{"compound": "HfTiZn4", "space_group": "F-43m", "method": "ML-r²SCAN", "estimated band gap [eV]": 0.0}
{"compound": "Im-3m V(110)/I41md NbAs(001)", "method": "ML-r²SCAN+rVV10", "remark": "this method failed a lab check", "work of separation [J/m²]": 5.0}
{"compound": "I-42d AgAlS2(110)/Fd-3m Si(100)", "method": "ML-r²SCAN+rVV10", "remark": "this method failed a lab check", "work of separation [J/m²]": 1.3}
{"compound": "Ni9O14", "space_group": "P-1", "system": "Pd substituting for O (Pd_O), in the growth that favours it most", "method": "ML-r²SCAN with HSE06 band edges", "remark": "further charges may be stable", "formation energy with Fermi level in mid gap [eV]": 3.2}
{"compound": "Pnma Co2Si(100) on I4/mmm SrO2(001)", "method": "ML-r²SCAN+rVV10 with HSE06 band edges", "remark": "this method failed a lab check", "electron barrier [eV]": 3.3}
{"compound": "Fm-3m AcH2(111) on Fm-3m SrSe(100)", "method": "ML-r²SCAN+rVV10 with HSE06 band edges", "remark": "this method failed a lab check", "electron barrier [eV]": 0.2}
{"compound": "Na2SnGeI6", "space_group": "R3", "method": "ML-r²SCAN+rVV10", "electron effective mass [electron masses]": 0.6}
{"compound": "In0.0625Al0.9375As0.3125Sb0.6875/In0.125Ga0.875As0.8125P0.1875 on Al0.9375Ga0.0625P(001)", "method": "ML-HSE06+SOC", "remark": "this method failed a lab check", "hole barrier from the first layer into the second [eV]": 0.6}
{"compound": "K5GeI2NO2", "space_group": "I4/mmm", "method": "ML-r²SCAN", "hole mass [m_e]": 4}
{"compound": "amorphous Hf0.6Ta0.4O1.34N0.57/monolayer MoS2 heterojunction", "method": "ML-r²SCAN with hybrid band edges", "remark": "a learned potential made the glass; this method failed a lab check", "electron barrier [eV]": 1.2}
{"compound": "P-3m1 CaZn2P2(0001) on top of P63/mmc LiO(0001)", "method": "ML-r²SCAN+rVV10 with HSE06 band edges", "valence offset (film less substrate) [eV]": 1.3}
{"compound": "Sr2GeSe8O28", "space_group": "P21/c", "method": "ML-r²SCAN", "electron effective mass [electron masses]": 0.7}
{"compound": "P-3m1 Ag2F(10-10) on Pnma YF3(010)", "method": "ML-r²SCAN+rVV10 with HSE06 band edges", "remark": "this method failed a lab check", "electron barrier [eV]": 4.7}
{"compound": "Ca4FeO5", "space_group": "R3m", "system": "(11-20) surface, from the bulk band edges", "method": "ML-r²SCAN", "ionization energy [eV]": 3.0}
{"compound": "C2H4N6O", "space_group": "Pnn2", "system": "N antisite on the H site (N_H)", "method": "ML-r²SCAN with HSE06 band edges", "remark": "further charges may be stable", "transition level above valence band (+1/0) [eV]": 0.9}
{"compound": "(ZnO)0.824(Lu2O3)0.176 glass", "method": "ML-r²SCAN+rVV10", "remark": "a learned potential made the glass", "Young's modulus [GPa]": 94}